Surrogate-model predictions

Calculations on Pnnm FeAs<sub>2</sub>(010) on P6<sub>3</sub>/mmc LaSeF(10-12) with ML-predicted r2SCAN+rVV10 yield a work of separation of 0.8 J/m². With ML-predicted r2SCAN+rVV10, we obtain for Fm-3m Rh(100) on Ia-3 Pr2O3(110) (remark: this method failed a lab check: work of separation) a work of separation of 2.1 J/m². With ML-predicted r2SCAN+rVV10, we obtain for P-31m Ta<sub>2</sub>N(10-10) on Pnma Co<sub>2</sub>Si(100) a work of separation of 5.3 J/m². Calculations on P-3m1 Co<sub>2</sub>AlSi<sub>2</sub>(11-20) on Cmcm Zr<sub>3</sub>AlN(010) with ML-predicted r2SCAN+rVV10 yield a work of separation of 4.2 J/m².